These calculated values have been blurred a little, so none is exact

θ-Al2O3 (C2/m), argon diffusing interstitially, net charge 0 by approximate DFT (r2SCAN) → migration barrier (along [0 1 0]) 0.32 eV
wurtzite ZnO (P6_3mc), fluorine on the oxygen site next to nitrogen on the oxygen site (F(O)–N(O)) by approximate hybrid DFT (HSE06) → transition level above valence band (+1/0) 0.9 eV
monoclinic HfO2 (P21/c), W on Hf's site next to a vacancy of Hf by approximate hybrid DFT (HSE06) (remark: W_Hf–v_Hf(+2) can rearrange into a lower defect; the host may rearrange around W_Hf–v_Hf(+2); a lower state of W_Hf–v_Hf(+2) may be missing; the host may rearrange around W_Hf–v_Hf(+1); W_Hf–v_Hf can rearrange into a lower defect) → transition level above valence band (+2/+1) 0.88 eV
ordered zinc-blende SiGe (F-43m), vanadium diffusing interstitially, doubly positive, unpaired electrons: 3 by approximate DFT (r2SCAN) → migration barrier (in all three dimensions) 1.84 eV
HfZrO4 (Pc), aluminum on the hafnium site next to magnesium on the hafnium site (Al(Hf)–Mg(Hf)), chemically ordered alloy by approximate hybrid DFT (HSE06) (remark: the host may rearrange around Al_Hf–Mg_Hf(+1); a lower state of Al_Hf–Mg_Hf(+1) may be missing; the host may rearrange around Al_Hf–Mg_Hf(0)) → transition level above valence band (+1/0) 0.85 eV
monoclinic Ga2O3, magnesium on the gallium site next to tin on the gallium site (Mg(Ga)–Sn(Ga)) by approximate hybrid DFT (HSE06) → binding energy (positive if they attract) (Mg_Ga(0) + Sn_Ga(+1) → Mg_Ga–Sn_Ga(+1)) 0.19 eV
Y3Al5O12 (Ia-3d), vanadium migration by the interstitial mechanism, garnet, charge +4, unpaired electrons: 1 by approximate DFT (r2SCAN) (remark: In r2SCAN a form with the displaced host atom further from the guest, or the host further rearranged, lies up to 0.2 eV below the lowest compact form) → migration barrier (in all three dimensions) 0.62 eV
alpha-quartz SiO2 (P3_221), germanium on the silicon site next to an interstitial fluorine atom (Ge(Si)–F(i)) by approximate hybrid DFT (HSE06) (remark: Ge_Si–F_i(+1) can rearrange into a lower defect; Ge_Si–F_i can rearrange into a lower defect) → transition level below conduction band (+1/0) 7.23 eV
wurtzite AlN, calcium on the aluminum site next to lithium on the aluminum site (Ca(Al)–Li(Al)) by approximate hybrid DFT (HSE06) → binding energy (positive if they attract) (Ca_Al(-1) + Li_Al(-1) → Ca_Al–Li_Al(-2)) -0.11 eV
rutile TiO2 (P42/mnm), F on O's site next to Mg on Ti's site by approximate hybrid DFT (HSE06) (remark: sensitive to the host's soft mode) → binding energy (positive if they attract) (Fermi level at mid-gap) 0.15 eV
c-Si, germanium substitutional next to a selenium substitutional (Ge(Si)–Se(Si)) by approximate hybrid DFT (HSE06) → binding energy (positive if they attract) (Fermi level at mid-gap) 0.18 eV
monoclinic ZrO2 (P2_1/c), germanium on the zirconium site next to magnesium on the zirconium site (Ge(Zr)–Mg(Zr)) by approximate hybrid DFT (HSE06) (remark: the host may rearrange around Ge_Zr–Mg_Zr(0)) → transition level above valence band (0/-2) 1.64 eV
β-Si3N4, titanium on the silicon site next to a nitrogen vacancy (Ti(Si)–V(N)) by approximate hybrid DFT (HSE06) → transition level above valence band (0/-1) 3.36 eV
zinc-blende ZnSe, indium on the zinc site next to a selenium vacancy (In(Zn)–V(Se)) by approximate hybrid DFT (HSE06) → binding energy (positive if they attract) (Fermi level at mid-gap) 0.83 eV
bixbyite Sc2O3, fluorine on the oxygen site next to magnesium on the scandium site (F(O)–Mg(Sc)) by approximate hybrid DFT (HSE06) → binding energy (positive if they attract) (F_O(+1) + Mg_Sc(0) → F_O–Mg_Sc(+1)) 0.57 eV
hexagonal GaN, carbon on the nitrogen site next to an interstitial hydrogen atom (C(N)–H(i)) by approximate hybrid DFT (HSE06) → binding energy (positive if they attract) (C_N(-1) + H_i(+1) → C_N–H_i(0)) 1.49 eV
hexagonal La2O3 (P-3m1), magnesium–vacancy pair moving on the lanthanum sublattice, net charge -4 by approximate hybrid DFT (HSE06) (remark: The guest and the vacancy have formal charges of one sign, so they may repel, and be kept together only by the definition) → migration barrier (within the (0 0 1) plane) 1.61 eV
rock-salt MgO (Fm-3m), chromium diffusing interstitially, triply positive, unpaired electrons: 3 by approximate hybrid DFT (HSE06) (remark: 1 of the search's elastic bands or relaxations gave no result, which could hide a lower path; In r2SCAN a form with the displaced host atom further from the guest, or the host further rearranged, lies up to 0.8 eV below the lowest compact form) → migration barrier (in all three dimensions) 1.83 eV
4H-SiC (P63mc), Ge on Si's site next to S on C's site by approximate hybrid DFT (HSE06) → binding energy (positive if they attract) (Ge_Si(0) + S_C(0) → Ge_Si–S_C(0)) -0.17 eV
zircon-type HfSiO4, aluminum on the silicon site next to yttrium on the hafnium site (Al(Si)–Y(Hf)) by approximate hybrid DFT (HSE06) (remark: the host may rearrange around Al_Si–Y_Hf(+1)) → binding energy (positive if they attract) (Fermi level at the valence band's top) 0.67 eV
bcc Mo (Im-3m), platinum–vacancy pair moving on the molybdenum sublattice by approximate DFT (r2SCAN) → migration barrier (in all three dimensions) 1.99 eV
ordered crystalline InGaZnO4 (P2/m), phosphorus diffusing interstitially, net charge +5 by approximate DFT (r2SCAN) (remark: In r2SCAN a form with the displaced host atom further from the guest, or the host further rearranged, lies up to 0.3 eV below the lowest compact form) → migration barrier (along [0 1 0]) 2.94 eV
2H-WS2, carbon on the sulfur site next to an interstitial hydrogen atom (C(S)–H(i)) by approximate hybrid DFT (HSE06) → binding energy (positive if they attract) (between neutral defects) 3.79 eV
bixbyite In2O3, magnesium on the indium site next to titanium on the indium site (Mg(In)–Ti(In)) by approximate hybrid DFT (HSE06) → binding energy (positive if they attract) (Mg_In(0) + Ti_In(+1) → Mg_In–Ti_In(+1)) 0.22 eV
zinc-blende InP (F-43m), platinum diffusing interstitially, singly positive, unpaired electrons: 1 by approximate DFT (r2SCAN) → migration barrier (in all three dimensions) 1.74 eV
zircon-type ZrSiO4, aluminum on the silicon site next to nitrogen on the oxygen site (Al(Si)–N(O)) by approximate hybrid DFT (HSE06) → transition level below conduction band (-1/-2) 3.11 eV
c-BN, beryllium on the boron site next to a boron vacancy (Be(B)–V(B)) by approximate hybrid DFT (HSE06) (remark: Be_B–v_B can rearrange into a lower defect) → transition level above valence band (0/-1) 1.04 eV
zinc-blende GaAs (F-43m), In on Ga's site next to Si on As's site by approximate hybrid DFT (HSE06) (remark: In_Ga–Si_As(0) may not be converged) → binding energy (positive if they attract) (In_Ga(0) + Si_As(-1) + h⁺ → In_Ga–Si_As(0)) -0.16 eV
alpha-quartz GeO2 (P3121), Y on Ge's site by approximate hybrid DFT (HSE06) (remark: Y_Ge can rearrange into a lower defect) → transition level above valence band (0/-1) 1.51 eV
GaP (F-43m), As migration by the vacancy mechanism, zinc-blende, on P's site, paired with a vacancy of P, charge -1 by approximate hybrid DFT (HSE06) → migration barrier (in all three dimensions) 2.72 eV
rhombohedral LaAlO3 (R-3c), tin diffusing interstitially, net charge 0 by approximate DFT (r2SCAN) (remark: r2SCAN's barrier changed by -0.60 eV from the smaller supercell to the larger, so it may not be converged in the cell's size) → migration barrier (in all three dimensions) 1.55 eV
ordered zinc-blende InGaAs2 (P-4m2), zirconium diffusing interstitially, doubly positive by approximate hybrid DFT (HSE06) → migration barrier (within the (0 0 1) plane) 1.33 eV